# Surrogate-model predictions for real and hypothetical materials (not simulated directly)

* ML PtTe2 on a NbC(100) electrode: ML-r2SCAN+rVV10 with HSE06 band edges (remark: this method failed a lab check) E_c − E_F at the interface 0.50 eV
* melt-quenched amorphous SnO2–SiO2–ZnO (77 mol% SnO2, 14 mol% SiO2, 9 mol% ZnO): ML-r²SCAN (remark: a learned potential made the glass) zero-frequency dielectric constant 13.2
* titanium(IV) fluoride(001) slab (space group I4/mmm): ML-r2SCAN+rVV10 ionisation energy 10.27 eV
* BaGaB4O8(OF)·F2O (space group P-1): ML-r²SCAN formation energy per atom -2.39 eV/atom
* hexagonal Mg(0001) on a tetragonal Ba2ZrO4(001) substrate: ML-r2SCAN+rVV10 with HSE06 band edges (remark: this method failed a lab check) E_c − E_F at the interface 0.71 eV
* Mo(110) on top of baddeleyite-type ZrO2(111): ML-r2SCAN+rVV10 with HSE06 band edges E_c − E_F at the interface 1.21 eV
* amorphous La50Si39Ta11 oxide: ML-r²SCAN (remark: a learned potential made the glass) predicted electronic band gap taking tail states into account 4.36 eV
* AgCuCdSiSe4(102) slab (space group I-4): ML-r²SCAN surface formation energy 0.40 J/m2
* Tl in contact with Ge(111): ML-r2SCAN with HSE06 band edges (remark: this method failed a lab check) E_c − E_F at the interface 0.68 eV
* Ag2HgSnTe4 (space group P3): ML-r²SCAN electronic contribution to the dielectric constant from r2SCAN 13.3
* Zn2Si2As3P (space group C2), Li_Zn defect, in the growth environment that most promotes this defect: ML-r2SCAN with HSE06 band edges (remark: further charges may be stable) defect formation energy E^f for a mid-gap Fermi level 0.18 eV
* melt-quenched amorphous GeO2–TiO2–SiO2–Nb2O5 (37.2 mol% GeO2, 35.1 mol% TiO2, 21.3 mol% SiO2, 6.4 mol% Nb2O5): ML-r2SCAN with HSE06's shift (remark: a learned potential made the glass; this method failed a lab check) predicted band gap energy by the Tauc method 4.58 eV
* SnNb(PO4)3(10-11) slab (space group R3c), from the bulk band edges: ML-r²SCAN ionisation energy 9.10 eV
* PtSn in contact with Ga2AsSb(001): ML-r²SCAN interfacial energy 0.60 J/m2
* Ba2GeTe2Se (space group Cmc2_1), V_Ba defect, in the growth environment that most promotes this defect: ML-r2SCAN+rVV10 with HSE06 band edges (remark: further charges may be stable) defect formation energy E^f for a mid-gap Fermi level 1.10 eV
* LaRuGe3 (space group P63mc): ML-r²SCAN formation energy per atom -0.58 eV/atom
* ZnPd3O7 (space group R-3): ML-r²SCAN CBM effective mass 1.46 m_0
* Ca6Bi2OP (space group Fm-3m): ML-r²SCAN Drude plasma frequency 2.80 eV
* AlPuS3(0001) slab (space group R-3): ML-r2SCAN+rVV10 ionisation energy 5.67 eV
* Li2MnTe2 (space group R-3m): ML-r²SCAN formation energy per atom -0.88 eV/atom
* B2SO6 (space group I-42m): ML-r2SCAN+rVV10 bulk elastic modulus 66 GPa
* Mo3P in contact with GaN(000-1): ML-r2SCAN with HSE06 band edges (remark: this method failed a lab check) E_c − E_F at the interface 0.77 eV
* YGa in contact with O-terminated diamond(110): ML-r²SCAN interfacial energy -3.68 J/m2
* HfSn6WO12 (space group Pc): ML-r²SCAN bulk elastic modulus 47.0 GPa
* Mn3Bi2S2 (space group I213), (110) surface: ML-RPBE RPBE ΔE_ads(*O) -0.09 eV
* CuAgS (space group Cmcm): ML-r²SCAN high-frequency dielectric constant 9.9
* lanthanum(III) formate (space group R3m): ML-r2SCAN+U predicted bandgap energy 4.76 eV
* Ba3SbIrO7 (space group Cmcm), (010) surface: ML-r²SCAN ΔE_S* (r2SCAN) -0.42 eV
* Li2TlSnCl8 (space group P-1): ML-HSE predicted bandgap energy 2.06 eV
* Zr4Ta8In5Au (space group R-3m): ML-r²SCAN Drude plasma frequency 2.79 eV
* Ag2GeS3 (space group P2_1/c): ML-r²SCAN predicted bandgap energy 1.27 eV
* Ba4Bi5Au(120) slab (space group P4/m): ML-r²SCAN work function 3.26 eV